ML estimates for materials that may not exist (not calculations).

| crystal | method | shortest distance across [Å] |
|---|---|---|
| F-43m CdS(110) on R-3m YOF(0001) | ML-r2SCAN+rVV10 | 2.37 |
| Fd-3m ZnFe2O4(110) on R-3m NaScO2(10-14) | ML-r2SCAN+rVV10 | 1.94 |
| Pm-3m ScPt3(110) on P21/m TiS3(001) | ML-r2SCAN+rVV10 | 2.31 |
| TaC(100) [Fm$\bar{3}$m]/InSe(0001) [P6$_{3}$/mmc] interface | ML-r2SCAN+rVV10 | 3.04 |